Surrogate-model predictions for materials that may not exist (not calculations):

Calculations on Al11Fe3Co4Cu12Rh33 in I4/mmm with ML-r2SCAN yield a bulk modulus of 216 GPa.

Calculations on monoclinic NaGa(SO₄)₂ in C2/m, No. 12 with ML-GW (G₀W₀@r2SCAN) yield an estimated band gap of 8.44 eV.

Calculations on Ir4GaGe3 in Pm with ML-PBEsol yield a bulk modulus of 188 GPa.

Calculations on single-layer PtS₂/As (0001) with ML-r2SCAN+rVV10 yield an unrelaxed interfacial cleavage energy of 0.28 J m⁻².